Estimates for ideal, clean interfaces

Fm-3m ThP(100) on F-43m YPtSb(100) was studied in ML-r2SCAN+rVV10 (remark: this method failed a lab check: work of separation), where its W_sep equals 1.52 J/m^2. La10Si8O3(10-10) (P6/mmm) on a Cu2SnTe3(121) (Imm2) substrate was studied in ML-r2SCAN+rVV10, where its W_sep equals 1.8 J/m^2. Within ML-r2SCAN+rVV10, Tl2PtCl6(111) (Fm-3m) on a CuInO2(01-12) (R-3m) substrate is found to have a W_sep of 0.74 J/m^2. Fd-3m LaRu2(111) on R-3m Sr3V2O8(0001) was studied in ML-r2SCAN+rVV10 (remark: this method failed a lab check: work of separation), where its W_sep equals 1.71 J/m^2. Within ML-r2SCAN+rVV10, SrPd5(10-10) (P6/mmm) on a Cr3C2(001) (Pnma) substrate is found to have a W_sep of 4.01 J/m^2. Within ML-r2SCAN+rVV10, Pd(111) (Fm-3m) on a Pb2ZrTiO6(110) (I4mm) [perovskite (100)] substrate (remark: this method failed a lab check: work of separation) is found to have a W_sep of 1.44 J/m^2. Pb2O3(10-1) (P2_1/c) on a LiF(100) (Fm-3m) substrate was studied in ML-r2SCAN+rVV10, where its W_sep equals 0.47 J/m^2. Within ML-r2SCAN+rVV10, Ir4Si5(100) (P2_1/m) on an In(001) (I4/mmm) substrate is found to have a W_sep of 1.84 J/m^2. Fd-3m HfW2(100) on P-62m Pd2Si(10-10) was studied in ML-r2SCAN+rVV10, where its W_sep equals 4.34 J/m^2. Within ML-r2SCAN+rVV10, TiRu(100) (Pm-3m) on a LaAsTe(100) (Pnma) substrate (remark: this method failed a lab check: work of separation) is found to have a W_sep of 2.72 J/m^2. Within ML-r2SCAN+rVV10, Pd4S(110) (P-42_1c) on a LaAlO3(11-20) (R-3c) substrate (remark: this method failed a lab check: work of separation) is found to have a W_sep of 1.71 J/m^2. Within ML-r2SCAN+rVV10, Cd(0001) (P6_3/mmc) on a CuInSe2(110) (I-42d) substrate (remark: this method failed a lab check: work of separation) is found to have a W_sep of 0.58 J/m^2. Within ML-r2SCAN+rVV10, Pd(001)/Ta3N5(110) (remark: this method failed its lab check) is found to have a W_sep of 2.16 J/m^2. Within ML-r2SCAN+rVV10, YB2(10-11) (P6/mmm) on a Rb2SnCl6(110) (Fm-3m) substrate (remark: this method failed a lab check: work of separation) is found to have a W_sep of 1.55 J/m^2. Within ML-r2SCAN+rVV10, P63/mmc Tb(10-10) on Im-3m K(110) is found to have a W_sep of 0.49 J/m^2. Rh(111) (Fm-3m) on a NiMnSb(110) (F-43m) substrate was studied in ML-r2SCAN+rVV10, where its W_sep equals 3.83 J/m^2. Ta(110)/B-terminated W2B(001) was studied in ML-r2SCAN+rVV10 (remark: this method has passed no lab check, and failed one on pairs that react), where its W_sep equals 5.5 J/m^2. Within ML-r2SCAN+rVV10, Fm-3m ThGe(100) on P-3m1 CaO2H2(0001) (remark: this method failed a lab check: work of separation) is found to have a W_sep of 0.58 J/m^2. Within ML-r2SCAN+rVV10, Na(110)/brookite-structured TiO2(001) (remark: this method failed a lab check: a work of adhesion's change between two substrates) is found to have a W_sep of 1.15 J/m^2. Within ML-r2SCAN+rVV10, P63/mmc Co(0001) on Im-3m V(111) is found to have a W_sep of 4.7 J/m^2. Within ML-r2SCAN+rVV10, ZnO(10-10) (P6_3mc) on a Cu2MgSiSe4(110) (Pmn2_1) substrate is found to have a W_sep of 0.73 J/m^2. Within ML-r2SCAN+rVV10, TiGa3(101) (I4/mmm) on a Pb(111) (Fm-3m) substrate is found to have a W_sep of 1.55 J/m^2. Within ML-r2SCAN+rVV10, BaS(100) (Fm-3m) on a RuSi(110) (P2_13) substrate is found to have a W_sep of 0.92 J/m^2. Within ML-r2SCAN+rVV10, Pd(111) (Fm-3m) on a CaF2(111) (Fm-3m) substrate (remark: this method failed a lab check: work of separation) is found to have a W_sep of 0.55 J/m^2.